ML estimates (not simulated directly)

Calculations on Y2OS2 (Cmc21) (evaluated at temperature T = 300 K) with ML-DFT (r2SCAN) yield a median mean free path of heat carriers of 21.7 nm.